formula	space group	case	functional	remark	result
Co2Ni2Cu	I4/mmm, no. 139	-	ML-DFT-r2SCAN	-	bulk elastic modulus 207 GPa
Sr3GeI2	Cmcm, no. 63	La-for-Sr substitution (LaSr)	an ML model of the study of a defect (r2SCAN, against HSE06's band edges, with one trapped carrier's self-interaction removed)	further charges may be stable	defect formation energy for a midgap Fermi level, minimized over the allowed atomic chemical potentials 0.06 eV
VTe2/ML GaS	-	-	ML-r2SCAN+rVV10	-	ideal work of separation (unrelaxed) 0.25 J/m^2
ordered Mg1.5Zn1.5As2	Cm, no. 8	-	ML-DFT-r2SCAN	-	ion-clamped dielectric constant (r²SCAN) 11.9
(010) CaThO3 surface	Pnma, no. 62	-	an ML model of the study of adsorption in HSE06+D4 (starting from r2SCAN's structures)	-	F adsorption energy (HSE06+D4) 0.15 eV
Dy(10-11)/AlN(11-20)	-	-	ML-r2SCAN+rVV10	this method failed a lab check	work of separation W_sep 2.46 J/m^2
Si2Ni11TeIrO22	Pm, no. 6	for T = 300 K	ML-r2SCAN+U	-	lattice thermal conductivity κ_pure of isotopically pure material 7.6 W/(m K)
In0.39Te0.31Sb0.3 glass	-	-	ML-r2SCAN+rVV10	a learned potential made the glass	Young's modulus E 33.0 GPa
(0001) Ra2P2O6 surface	R-3m, no. 166	-	ML-r2SCAN+rVV10	-	ionisation energy 4.28 eV
(10-12) Zr2Co3Ga surface	P6_3/mmc, no. 194	-	ML-RPBE	-	ΔE_H (RPBE) -0.65 eV
GdAl35N36	Immm	Al and Gd on each other's sites, charge: 0	ML-DFT-r2SCAN	-	swap energy ΔE_swap for two nearby atoms 0.60 eV
Li2SnSi2O7	P-1, no. 2	-	ML-DFT-r2SCAN	-	hole effective mass m_h* 5.0 m0
BiTe3	Cmcm, no. 63	interstitial Bi diffusion, path: the easiest	ML-r2SCAN+rVV10 on a learned potential's paths	-	diffusion barrier 0.35 eV
Ca5Ga2P6	Pbam, no. 55	Se-for-P substitution (SeP), at the defect's most favorable μ limit	ML-r2SCAN with HSE06 band edges	further charges may be stable	defect formation energy with E_F halfway between the VBM and CBM 1.09 eV
I-42d ZnCN2(110) on P63/mcm Hf5Si3(10-11)	-	-	ML-r2SCAN+rVV10	this method failed a lab check	work of separation W_sep 2.13 J/m^2
zirconium lutetium strontium aluminum oxynitride glass (Zr0.71Lu0.19Sr0.07Al0.03O1.047N0.516)	-	-	ML-DFT-r2SCAN	a learned potential made the glass	static relative permittivity ε_r 23.6
film of V2C on Si(110), with segregated C	-	-	ML-r2SCAN with HSE06 band edges	this method failed a lab check	n-type SBH 0.51 eV
GeS (germanium monosulfide)	Pnma, no. 62	(100) slab	ML-r2SCAN+D4	-	surface energy γ 0.21 J/m^2
Cs3TaTe3Se	Pmn21	-	ML-DFT-r2SCAN	-	predicted band gap 2.06 eV
amorphous Al61Ta39 oxide	-	-	ML-r2SCAN+rVV10	a learned potential made the glass	density ρ 5.55 g/cm^3
In0.25Ga0.75As0.5Sb0.5/InxAl1−xP (x = 0.375) heterojunction on Ge(110)	-	-	ML-HSE06 with spin–orbit coupling	this method failed a lab check	valence-band offset (In0.25Ga0.75As0.5Sb0.5 minus In0.375Al0.625P) 1.60 eV
FeCoC2	Amm2, no. 38	-	ML-DFT-r2SCAN	-	room-temperature resistivity 34.5 uOhm cm
C10Br18O8S2	C2/c	-	ML-r2SCAN+rVV10	-	hole effective mass m_h* 6.2 m0
TmCuSe2	P3m1, no. 156	Ta-for-Cu substitution (TaCu)	ML-r2SCAN with HSE06 band edges	further charges may be stable; 4f levels left out	transition level ε(1-/0) measured from the VBM 1.63 eV